Calculated results with some random noise added

compound & space group & system & functional & remark & result \\
\hline
hafnium(IV) oxide & Pca2$_{1}$ & defect pair of substitutional Zr on the Hf site and substitutional Ta on the Hf site (ZrHf–TaHf) & approximate HSE06 & some electrons of Ta_Hf(-3) may be the host's own & association energy (positive means attraction) for Ta$_\text{Hf}^{3-}$ + Zr$_\text{Hf}^{0}$ -> (Ta$_\text{Hf}$-Zr$_\text{Hf}$)$^{3-}$ 0.2 eV \\
wurtzite gallium mononitride & - & Hf$_\text{i}$ migration, q=+2 & approximate r²SCAN & In r2SCAN a form with the displaced host atom further from the guest, or the host further rearranged, lies up to 0.1 eV below the lowest compact form & migration energy barrier E$_{m}$ parallel to the (0 0 1) plane 1.73 eV \\
ordered Hf$_{0.5}$Zr$_{0.5}$O$_{2}$ & Pc & defect pair of substitutional Y on the Zr site and substitutional Sr on the Hf site (YZr–SrHf), alloy with ordered site occupancy & approximate HSE06 & the host may rearrange around Sr_Hf–Y_Zr(+1); the host may rearrange around Sr_Hf–Y_Zr(0) & (0/+) charge transition level above the VBM 0.33 eV \\
diamond cubic elemental silicon & Fd$\bar{3}$m & defect pair of a Si self-interstitial and P at a substitutional site (Si$_\text{i}$–P$_\text{Si}$) & approximate HSE06 & P_Si–Si_i(0) has rearranged away from the named sites & association energy (positive means attraction) for neutral pair from neutral constituents 1.75 eV \\
alpha-aluminum(III) oxide & - & defect pair of substitutional Zn on the Al site and substitutional Cl on the O site (ZnAl–ClO) & approximate HSE06 & - & association energy (positive means attraction) for Fermi energy at the valence band edge 1.04 eV \\
monoclinic gallium sesquioxide & - & defect pair of substitutional Ca on the Ga site and substitutional C on the O site (CaGa–CO) & approximate HSE06 & the host may rearrange around C_O–Ca_Ga(+3); C_O–Ca_Ga(+3) may not be converged; the host may rearrange around C_O–Ca_Ga(+1) & (+/3+) charge transition level above the VBM 2.34 eV \\
zinc-blende gallium monoarsenide & - & defect pair of a Ga vacancy and substitutional C on the As site (VGa–CAs) & approximate HSE06 & C_As–v_Ga can rearrange into a lower defect; v_Ga can rearrange into a lower defect & association energy (positive means attraction) for C$_\text{As}^{-}$ + V$_\text{Ga}^{0}$ -> (C$_\text{As}$-V$_\text{Ga}$)$^{-}$ 0.28 eV \\
hafnon (hafnium(IV) silicate) & - & defect pair of an O vacancy and substitutional Y on the Hf site (VO–YHf) & approximate HSE06 & - & (2−/−) charge transition level above the VBM 6.85 eV \\